A machine-learned model estimated all of the following values to approximate the stated functional; they are not calculations or measurements. Some random noise has been added.

The ML-estimated HSE06 result for the binding energy Eb (positive if bound) for neutral defects of the complex formed by substitutional Br on the S site and substitutional Ta on the Mo site in 2H-moly disulfide (P63/mmc) is 1.6 eV.
ML-estimated HSE06 puts the binding energy of the complex for neutral pair from neutral constituents (energy cost of separating the pair) for the V_Ga–Ag_i complex in gallium phosphide (GaP) at 4.71 eV.
Next is the complex formed by tungsten at the hafnium position and an interstitial hydrogen atom in HfZrO4 (Pc, ordered alloy phase), where ML-estimated HSE06 puts the binding energy of the complex (neutral defects, energy released on pairing) at 3.8 eV.
If ML-estimated HSE06 is used for the (Zr_i–Co_i) defect complex in bixbyite indium sesquioxide (#206), the resulting E_b for neutral pair from neutral constituents (energy cost of separating the pair) is 0.33 eV.
Result for the Cl_i–S_i center in monoclinic ZrO2 (P21/c, No. 14), ML-estimated HSE06 level, binding energy (positive if they attract) (between neutral defects): 1.42 eV.
The short answer is that the ML-estimated HSE06 E<sub>b</sub> (neutral defects, energy cost of separating the pair) for Y incorporated on the B sublattice complexed with Cu incorporated on the B sublattice in h-BN (P6<sub>3</sub>/mmc) is 1.27 eV.
With the ML-estimated HSE06 functional, the binding energy (> 0 is attractive) for neutral defects for a Re substitutional on Zn neighboring a Ta interstitial in wurtzite zinc monoxide (P63mc) works out to 1.69 eV.
Density functional theory with ML-estimated HSE06 puts the binding energy (neutral pair relative to its separate neutral parts, positive if bound) for an extra Cu atom on the monolayer adjacent to an adsorbed Ru atom in 1L WSe2 at 2.84 eV.
Here the E_b for neutral defects (> 0 is attractive) for the (Ti(Zr) + Fe(i)) complex in baddeleyite (zirconia) is given by ML-estimated HSE06 as about 1.3 eV.
The table lists the ML-estimated HSE06 Eb (positive if bound) for neutral pair from neutral constituents for the iron–fluorine complex (Fe(i)–F(O)) in orthorhombic Si2N2O (disilicon dinitride oxide) (#36) as 1.4 eV.
Method: ML-estimated HSE06; property: pair binding energy for neutral defects (energy cost of separating the pair); structure: a vacancy of Zn next to Be on Zn's site in zinc-blende ZnS (F-43m); value: about 1.0 eV.
The ML-estimated HSE06 value of the Eb for neutral pair from neutral constituents (isolated defects minus complex) for the Ru-S pair (Ru(Ge)–S(i)) in quartz-type germanium dioxide is 2.40 eV.
According to ML-estimated HSE06, the binding energy for neutral defects (energy cost of separating the pair) for Be_Ca-Sc_Ca in fluorite CaF2 equals 1.76 eV.
In this work, the E_b for neutral pair from neutral constituents (positive means attraction) for the Li_i-O_i associate in cubic ZnS at the ML-estimated HSE06 level is 2.6 eV.
The ML-estimated HSE06 binding energy of the complex (> 0 is attractive) for neutral pair from neutral constituents for an As–Mn defect pair (As(Ga)–Mn(i)) in monoclinic gallium(III) oxide is 1.2 eV.
Modelling Hf on Sn's site next to interstitial Co in rutile SnO2 (P42/mnm) with ML-estimated HSE06, one finds that the E_bind (positive if bound) for neutral defects is 0.7 eV.
